Estimates, from a fitted model

For each compound: ML-estimated characteristic Debye temperature [K]; ML-estimated linear thermal expansion coefficient [10⁻⁶ K⁻¹]; ML-estimated bulk modulus [GPa]
RbCuZrYb₃: 121 24.6 18.9
MgPPt: 272 12.3 132
Ir₇Pd₃: 390 7.6 295
SrGe₃Ni: 321 16.1 77
Mo₅SiC₂: 503 7.1 285
F₂: 157 44.1 4.01
LuGaGe: 276 14.5 84
Zr₄DyP₂: 337 9.5 119
LaZrScNbPd: 216 9.9 79
AlCdSnP₃: 335 5.1 74
tetragonal YSi₂Au₁.₆Mn₀.₄ [I4/mmm]: 301 12.4 125
CsLi2FeBr5: 151 29.0 15.6
Ta₂Cu₀.₀₃₄Au₀.₈₁₆Se₄: 175 11.2 69
Fe₀.₆₇Co₀.₃₃Sb₂S₄: 244 13.8 38.5
LuNi₄Au: 312 12.1 165
YTa2PtC: 297 7.4 197
KBeSb: 281 20.7 31.2
K₄AlCo₃Sn₁₀: 200 22.2 36.1
YAs₂Ru₂: 317 13.8 118
LaSiPd: 243 11.4 106
Ba₄B₂₀Mg₃: 684 7.0 118
Te₂Pd₀.₄Au₀.₆: 181 13.4 49.7
Sn0.65In0.35Te: 187 20.8 37.0
CaMgCu: 293 20.9 41.0